Estimated by a model fitted to DFT

NbB (010) on a ZnSiN2 (010) substrate by ML-r2SCAN+rVV10 (remark: this method failed a lab check: work of separation) -> work of separation W_sep 3.11 J m-2